Compound  Symmetry  Functional  Remark  Result
film of Ni₃Ge on O-terminated diamond(111)  -  ML-r2SCAN with HSE06 band edges  this method failed a lab check  p-type barrier height 1.5 eV
ScRh₃Al  C222₁  ML-DFT-r2SCAN  -  solar-weighted absorptance of an optically thick sample 41 %